Estimated by a model fitted to DFT

ML-r2SCAN+rVV10 run on rhombohedral CuRhO2(10-14)/cubic CdTe(110) interface finished: interfacial work of separation = 0.99 J/m^2
ML-r2SCAN+rVV10 run on R32 Ni3Se2(01-12) on P63/mmc AgAlO2(10-10) (remark: this method failed a lab check: work of separation) finished: interfacial work of separation = 0.4 J/m^2